Machine-learning estimates, not calculations

rhombohedral perovskite LaAlO3, S_O-Sc_La pair by ML-estimated HSE06 -> binding energy (positive if they attract) (between neutral defects) 0.49 eV
wurtzite GaN, nearest-neighbour pair of substitutional Cl on the N site and Fe on the Ga sublattice by ML-estimated HSE06 -> binding energy (Fermi level at the conduction band's bottom) 1.36 eV
monoclinic HfO2, P at a Hf site beside Na in place of one Hf atom by surrogate HSE06 -> fixed-charge binding energy (q = 0) 1.36 eV
sapphire (Al2O3), nearest-neighbour configuration of one Be atom in place of a host Al atom and La at a site normally held by Al by surrogate HSE06 -> stabilization energy of the pair in Be_Al(-1) + La_Al(0) → Be_Al–La_Al(-1) 0.38 eV
2H-WS2 [P63/mmc], nearest-neighbor pair of a Co_i interstitial and carbon substituting for tungsten by surrogate HSE06 -> association energy for C_W(-2) + Co_i(+1) → C_W–Co_i(-1) 1.69 eV
quartz (SiO2) [P3221], complex of Te on the O site and a K atom at an interstitial site by ML-estimated HSE06 -> fixed-charge binding energy (q = -1) 1.39 eV
wurtzite ZnO, Cu_Zn-La_Zn pair by ML-HSE06 -> fixed-charge binding energy (q = 0) 0.46 eV
β-Ga2O3, nearest-neighbour configuration of one Mg atom in place of a host Ga atom and a single K atom replacing Ga by ML-HSE06 -> complex binding energy with E_F at mid-gap -0.62 eV
zinc-blende GaAs, Br in place of one As atom next to P replacing an As atom by ML-estimated HSE06 -> binding energy (positive if they attract) (Br_As(0) + P_As(0) → Br_As–P_As(0)) 0.15 eV
bixbyite In2O3, complex of S replacing an O atom and a C interstitial by surrogate HSE06 -> pair binding energy for a Fermi level at the conduction band's bottom 0.38 eV
germanium, Cd on Ge's site next to Sb on Ge's site by ML-predicted HSE06 -> fixed-charge binding energy (q = -1) 0.76 eV
zinc-blende InP, one F atom in place of a host P atom and Sn at a site normally held by In side by side by surrogate HSE06 -> binding energy at E_F = the valence band's top -0.7 eV
anatase TiO2, complex of a C atom occupying a Ti site and an extra, interstitial F atom by surrogate HSE06 -> binding energy (Fermi level at the conduction band's bottom) 0.58 eV
monoclinic ZrO2, nearest-neighbor pair of Y substituting for Zr and S at an O site by ML-HSE06 -> fixed-charge binding energy for S_O(0) + Y_Zr(-1) → S_O–Y_Zr(-1) 0.16 eV
rutile SnO2, Zn on Sn's site next to interstitial F by ML-estimated HSE06 -> binding energy (positive if they attract) (Fermi level at the conduction band's bottom) -0.62 eV
α-quartz GeO2 [P3121], complex of the Fe interstitial and interstitial Fe at nearest-neighbour separation by ML-HSE06 -> Fermi-level-dependent binding energy at the host's own trapped hole's level -4.26 eV